Learned estimates of DFT results for possibly hypothetical materials (not first-principles results).

formula & space group & functional & result \\
\hline
R-3m LaCuO2(01-12)/Pnma calcium titanate (100) & - & ML-r²SCAN+rVV10 with HSE06 band edges & VBM of LaCuO2 relative to CaTiO3 1.61 eV \\
Zr8Rh3Cu & P4/mmm, #123 & ML-r2SCAN & estimated E_gap 0.00 eV \\